Estimated by a model fitted to DFT

When Cu on In's site next to Mg on In's site in bixbyite In2O3 is calculated with surrogate HSE06, the energy lowering upon pairing, Cu_In(0) + Mg_In(0) → Cu_In–Mg_In(0) is 0.85 eV. When a nearest-neighbor pair of Ti at an Al site and P at an Al site in wurtzite AlN (P63mc) is calculated with surrogate HSE06, the pair binding energy (P_Al(+2) + Ti_Al(+1) → P_Al–Ti_Al(+3)) is -1 eV. We ran ML-predicted HSE06 on an interstitial Cu atom and Sb on the Si sublattice on neighbouring sites in silicon and found that its binding energy in the neutral charge state is 0.25 eV. When the nearest-neighbour configuration of C on the Zn sublattice and a vacancy on the S sublattice in zinc-blende ZnS is calculated with surrogate HSE06, the equilibrium binding energy at the conduction band's bottom is 0.94 eV. When a complex of Sb on the Ga site and a Zn_Ga substitution in wurtzite GaN is calculated with ML-HSE06, the binding energy with pair and constituents neutral is 3.8 eV. We ran ML-estimated HSE06 on the Al_Zr-In_Hf complex in HfZrO4 (Pc) (an ordered alloy) and found that its binding energy for Al_Zr(0) + In_Hf(0) → Al_Zr–In_Hf(0) is 1.2 eV. When Fe on Ga's site next to Zn on In's site in CuAu-I ordered InGaAs2 (an ordered alloy) is calculated with ML-estimated HSE06, the binding energy in the neutral charge state is 0.17 eV. When the Mo_Si-Te_O pair in hafnon (HfSiO4) is calculated with ML-HSE06, the energy lowering upon pairing, Mo_Si(+1) + Te_O(0) → Mo_Si–Te_O(+1) is 0.97 eV. We ran ML-estimated HSE06 on B on Hf's site next to interstitial N in monoclinic HfO2 and found that its stabilization energy of the pair in B_Hf(0) + N_i(+2) → B_Hf–N_i(+2) is 3.41 eV. We ran ML-estimated HSE06 on Cu at a site normally held by C and a vacancy on the C sublattice on neighbouring sites in 4H-SiC and found that its binding energy of the complex formed via Cu_C(0) + v_C(+2) → Cu_C–v_C(+2) is 1.9 eV. When Al at a Si site next to a Sc atom occupying a Si site in α-quartz SiO2 is calculated with ML-estimated HSE06, the binding energy (positive if they attract) (Fermi level at the valence band's top) is 0.77 eV. When a single Mg atom replacing Al adjacent to the V_Al defect in zinc-blende AlAs is calculated with ML-HSE06, the defect-pair binding energy for Mg_Al(-1) + v_Al(0) → Mg_Al–v_Al(-1) is 0.2 eV. When the nearest-neighbour pair of the Sn_Ga substitutional defect and one Be atom in an interstitial position in cubic GaAs is calculated with ML-predicted HSE06, the neutral-state association energy is 0.22 eV. When Nb substituting for Ca paired with a single S atom replacing F at nearest-neighbour distance in fluorite CaF2 is calculated with ML-estimated HSE06, the neutral complex dissociation energy is 4.35 eV. When a complex of the Ga-on-La substitution and the Co_i defect at nearest-neighbour separation in rhombohedral LaAlO3 (R-3c) is calculated with ML-predicted HSE06, the binding energy (Fermi level at mid-gap) is 0.94 eV. We ran estimated HSE06 on Fe substituting for Al beside substitutional Cd on the Al sublattice in α-Al2O3 and found that its charge-conserving binding energy for Cd_Al(-1) + Fe_Al(-1) → Cd_Al–Fe_Al(-2) is -0.35 eV.